Estimated by a model fitted to DFT

Formula, Method, Remark, Ideal work of separation [J/m²]
monoclinic CoGe (001) grown on cubic Li2Se (110), ML-r²SCAN+rVV10, this method failed a lab check: work of separation, 1.26
cubic TiW (100) [bcc (100)] grown on rhombohedral SrNiF6 (11-20), ML-r²SCAN+rVV10, this method failed a lab check: work of separation, 5.24
orthorhombic ZnSiN2 (100) grown on orthorhombic BiVO4 (001), ML-r²SCAN+rVV10, -, 2.2
Nb2C (0001)–Sb (0001) interface, ML-r²SCAN+rVV10, "this method has passed no lab check, and failed one on pairs that react", 2.16
tetragonal YB4 (001) grown on tetragonal Cu2ZnSiTe4 (110), ML-r²SCAN+rVV10, this method failed a lab check: work of separation, 1.91
Pnnm CrB4(101) on I4/mmm In(001), ML-r²SCAN+rVV10, -, 1.82
tetragonal MoSi2 (001) grown on hcp Er (0001), ML-r²SCAN+rVV10, -, 3.93
Im-3m W(110) on Pnma CoB(210), ML-r²SCAN+rVV10, -, 5.32